Within ML-r²SCAN with HSE06 band edges, yttrium-site magnesium in yttrium cyanamide (R3̄c) (remark: further charges may be stable) is found to have an E_c − ε(0/−1) of 4.22 eV. Within ML-HSE06, aluminum-site magnesium in Zn₂AlO₂N (Cmc2₁) (remark: further charges may be stable) is found to have an E_c − ε(0/−1) of 2.02 eV. Aluminum-site titanium in Ag₂Al₂SeS₃ (C2) was studied in ML-DD-RSH-CAM (remark: further charges may be stable), where its E_c − ε(0/−1) equals 0.34 eV. Within ML-HSE06, molybdenum-site manganese in molybdic anhydride (P2₁/m) (remark: further charges may be stable) is found to have an E_c − ε(0/−1) of 1.29 eV. O on Br's site in Sr2(BO3)Br (P-1) was studied in ML-HSE06 (remark: further charges may be stable), where its E_c − ε(0/−1) equals 3.51 eV. Platinum-site neodymium in platinic oxide (P4₂/mnm) was studied in ML-r²SCAN with HSE06 band edges (remark: further charges may be stable; 4f levels left out), where its E_c − ε(0/−1) equals 1.40 eV. Within ML-r²SCAN with HSE06 band edges, germanium-site nitrogen in high-temperature barium metagermanate (remark: further charges may be stable) is found to have an E_c − ε(0/−1) of 2.25 eV. Within ML-DD-RSH-CAM, Li on Sr's site in SrMg2As2 (P-3m1) (remark: further charges may be stable) is found to have an E_c − ε(0/−1) of 1.98 eV.